Estimates, from a fitted model

Columns: ML-estimated cell parameter c [ångströms]; ML-estimated thermal conductivity [W/(cm K)]
CrTe0.92Sb0.08 (P6_3/mmc), 8.2, 0.0337
HoAg2Al2 (I4/mmm), 10.7, 0.420
PrGa8Si2.99Au2.01 (P4/mmm), 15.4, 0.148
Al5NSi3 (P6_3/mmc), 16.6, 0.097
ErNb2AgO7 (I41/acd), 11.4, 0.0128
Mn5Si0.11P0.89B2 (I4/mcm), 11.3, 0.117
La3Mg2Sb3O14 (R-3m), 16.7, 0.0282
LaAu2P0.7Ge1.3 (I4/mmm), 12.0, 0.144